Estimates, from a fitted model

# ML-estimated band gap [electron volts]; ML-estimated CTE [10⁻⁶/K]; ML-estimated heat conductivity [W/m·K]; ML-estimated shear modulus [GPa]; ML-estimated high-frequency dielectric constant
Ga1.55Fe0.45O3: 2.82, 7.8, 8.2, 80, 4.12
Fe2B0.8Bi0.2P3O12: 3.21, 7.4, 4.15, 47, 3.29
Bi2Te2.3Se0.7: 0.23, 15, 1.09, 19, 31.2
In8S9.2Te5.8: 1.45, 13, 1.19, 16, 9.1
Rb2Y2Zr3O10: 4.94, 8, 2.50, 70, 3.83
Sn0.2Hf0.8O2: 5.32, 5.3, 4.67, 90, 4.20
Ga3BTeO9: 4.13, 6.3, 4.26, 55, 3.15
BeBi2O4 (P4/ncc): 2.70, 12, 1.79, 31, 5.1
La3Zn3MoP3O6: 1.11, 11, 2.42, 53, 7.8
SrHgGeS4: 3.01, 13, 0.76, 19, 5.5
Y2GaAgB2O8: 4.08, 7.5, 2.24, 54, 3.45
Mg0.1Zn1.9MnO4: 2.09, 10, 3.40, 61, 5.1
HfAg3PS6: 2.25, 13, 0.365, 15, 6.2
CsHoZnO3: 4.47, 13, 1.84, 38, 3.54
Dy2InS6Rh: 1.35, 11, 1.68, 37, 8.4
Rb2Sr2O3: 3.68, 18, 1.47, 21, 3.10